Crystal, Symmetry, Functional, Estimated band gap [eV]
La8Mo2Br6Cl9, "P1, #1", ML-DFT-HSE06, 0.45